1. tetragonal Rh2CoSn in I4/mmm, tetragonal: ML-DFT-r2SCAN predicted band gap 0.0 eV
2. Ge25Si17Te24Se34 glass (at.%): ML-r2SCAN+D3 (remark: a learned potential made the glass) formation energy -0.1 eV/atom
3. monoclinic Pd3SnO8 in Pm, monoclinic: ML-r2SCAN and HSE06 electronic permittivity 7.1
4. hexagonal MoN2 in P-6m2, hexagonal, F replacing N: an ML model of the study of a defect (r2SCAN, against HSE06's band edges) (remark: further charges may be stable) defect's formation energy in mid-gap, under the growth that favours it 3.8 eV
5. monoclinic Rb4LiNp2Fe2Te9 in C2/m, monoclinic: ML-r2SCAN+rVV10 predicted band gap 0.2 eV
6. tetragonal BaSn2As2 in P42mc, tetragonal, missing As atom: ML-DFT-HSE06 (remark: further charges may be stable) transition level above valence band (0/-1) 0.3 eV
7. monoclinic Na4MgSn2Se7 in Cc, monoclinic: ML-r2SCAN+rVV10 electron effective mass 0.4 electron masses
8. tetragonal BaSr4TiFe6Pt8 in P-4m2, tetragonal: ML-DFT-r2SCAN formation energy -0.5 eV per atom